Neural-network predictions for materials that may not exist (not calculations).

Calculations on P41212 TeO2(101) on Fm-3m Ba2MgWO6(100) with ML-r2SCAN+rVV10 with HSE06 band edges yield a valence band offset of the film with respect to the substrate of 0.24 eV.

With ML-r2SCAN+rVV10 with HSE06 band edges, we obtain for orthorhombic Si2N2O(110) on top of tetragonal CuInSe2(110) a valence band offset of the film with respect to the substrate of -1.80 eV.

With ML-r2SCAN+rVV10 with HSE06 band edges, we obtain for tetragonal HgCdTe2(100) [zincblende (110)] on top of orthorhombic Ca3SiO(001) a valence band offset of the film with respect to the substrate of -1.02 eV.

With ML-r2SCAN+rVV10 with HSE06 band edges, we obtain for trigonal GeO2(10-10) on top of tetragonal ZnGa2S4(100) a valence band offset of the film with respect to the substrate of -2.36 eV.

With ML-r2SCAN+rVV10 with HSE06 band edges, we obtain for tetragonal BaTiO3(100) on top of tetragonal PrOBr(001) (remark: 4f levels left out) a valence band offset of the film with respect to the substrate of 1.53 eV.

With ML-r2SCAN+rVV10 with HSE06 band edges, we obtain for rhombohedral Sb2Te3(0001) on top of hexagonal LaSeF(10-12), coincidence cell 2 a valence band offset of the film with respect to the substrate of 0.57 eV.

With ML-r2SCAN+rVV10 with HSE06 band edges, we obtain for orthorhombic perovskite NaMgF3(001) on top of zinc-blende ZnTe(110) a valence band offset of the film with respect to the substrate of -5.75 eV.

Calculations on rock-salt LiI(100) on top of pyrochlore Lu2Sn2O7(110) with ML-r2SCAN+rVV10 with HSE06 band edges yield a valence band offset of the film with respect to the substrate of 1.65 eV.